Surrogate-model predictions

ML-HSE predicts that a defect pair of a Mo-on-S antisite defect and Re on the Mo site in molybdenite (MoS2) (P63/mmc) (remark: shallow levels aren't counted) has a (1+/0) thermodynamic transition level above the valence band edge of 0.91 eV.
ML-estimated HSE gives a defect pair of a H interstitial defect and a Na interstitial defect in wurtzite AlN (remark: shallow levels aren't counted) a (2+/0) thermodynamic transition level above the valence band edge of 2.62 eV.
ML-predicted HSE gives a defect pair of a H interstitial defect and a H interstitial defect in B1 MgO (remark: shallow levels aren't counted) a (2+/0) thermodynamic transition level below the conduction band edge of 2.77 eV.
ML-HSE gives a defect pair of P on the Ga site and a Li interstitial defect in wurtzite GaN a binding energy of the complex (> 0 is attractive) for P_Ga⁰ + Li_i¹⁺ -> (P_Ga–Li_i)¹⁺ of 0.58 eV.
ML-HSE gives interstitial Li next to interstitial N in 4H-SiC (P63mc) a binding energy of the complex (> 0 is attractive) for Li_i¹⁺ + N_i¹⁻ -> (Li_i–N_i)⁰ of 1.93 eV.
ML-estimated HSE gives diffusion of Te-site Br via Te vacancies in zinc-blende CdTe (F-43m) (1+ charge state) a migration barrier of 1.65 eV.
ML-HSE predicts that a defect pair of F on the As site and Li on the Al site in zinc-blende AlAs (F-43m) has a binding energy of the complex (> 0 is attractive) for F_As¹⁺ + Li_Al²⁻ -> (F_As–Li_Al)¹⁻ of 1.89 eV.
ML-predicted HSE gives a defect pair of K on the Hf site and Y on the Hf site in monoclinic HfO2 (remark: shallow levels aren't counted) a (1+/0) thermodynamic transition level above the valence band edge of 0.44 eV.
estimated HSE gives Fe on Ge's site next to Sn on Ge's site in rutile GeO2 (P42/mnm) (remark: shallow levels aren't counted) an acceptor ionization energy (0/1−) of 1.45 eV.
ML-HSE gives a defect pair of Si on the Al site and a Ni interstitial defect in corundum (Al2O3) a binding energy of the complex (> 0 is attractive) for neutral pair from neutral constituents of 1.39 eV.
ML-estimated HSE gives B on Si's site next to Be on Si's site in alpha-quartz SiO2 (P3221) (remark: shallow levels aren't counted) a (1−/2−) thermodynamic transition level above the valence band edge of 3.55 eV.
ML-HSE gives a defect pair of O on the F site and Sc on the Ca site in fluorite CaF2 a binding energy of the complex (> 0 is attractive) for neutral pair from neutral constituents of 5.16 eV.
surrogate HSE predicts that a defect pair of W on the Ti site and a Ni interstitial defect in tetragonal SrTiO3 (I4/mcm) has a binding energy of the complex (> 0 is attractive) for W_Ti²⁺ + Ni_i¹⁺ -> (W_Ti–Ni_i)³⁺ of -0.07 eV.
ML-predicted HSE predicts that a defect pair of Sc on the Zr site and Ti on the Zr site in ordered Hf0.5Zr0.5O2 (Pc) (ordered mixed crystal) (remark: shallow levels aren't counted) has a (2−/3−) thermodynamic transition level above the valence band edge of 5.3 eV.
ML-predicted HSE predicts that interstitial H next to interstitial Li in bixbyite In2O3 (Ia-3) has a binding energy of the complex (> 0 is attractive) for Fermi level at the host's own trapped hole's level of -0.22 eV.
ML-predicted r²SCAN gives Ba diffusing interstitially in rutile TiO2 (P42/mnm) (2+ charge state) a migration barrier of 1.7 eV.